Output of a DFT surrogate (not calculations)

1. Tm₃V₂Ga (space group P3̄m1): ML-r2SCAN interband part of Im ε(ω) at a photon energy of 5 eV 6.68
2. SrErLuB₁₈ (space group Immm): ML-r2SCAN shear sound velocity 5.08 km s⁻¹
3. ErZn₄Ge₈ (space group I4/mmm): ML-r2SCAN bulk resistivity times mean free path along the axis where the product is largest 22.7 ×10⁻¹⁶ Ω m²
4. CuMg₄O₅ (space group Pnnm), at a temperature of 300 K: ML-r2SCAN median v_g (heat carriers) 4.93 km s⁻¹
5. Sc₃CuPt₂Si₃ (space group Amm2): ML-r2SCAN second-order elastic constant C12 96 GPa
6. AgV2S4 (space group Imm2): ML-r2SCAN second-order elastic constant C66 19.7 GPa
7. tri-alpha-PbO2-type zinc tantalate, at a temperature of 300 K: ML-r2SCAN percentage contribution of tunneling to thermal conductivity 20.2
8. Ba₂GaSbAs (space group P1): ML-r2SCAN+rVV10 resistivity–mean free path product along the best axis 30.2 ×10⁻¹⁶ Ω m²
9. MgZn₂P₂ (space group P3̄m1): ML-r2SCAN hole-polaron binding energy E_b 31 meV
10. SrMgMn2Se4 (space group P2/m): ML-r2SCAN+rVV10 electron density-of-states effective mass 0.89 m0
11. Na₄TeSO₈ (space group Pnc2): ML-r2SCAN ΣI_IR 6033 km/mol
12. SrBeSi (space group P6₃/mmc): ML-r2SCAN vibrational free energy F_vib at T = 1000 K -302 meV atom⁻¹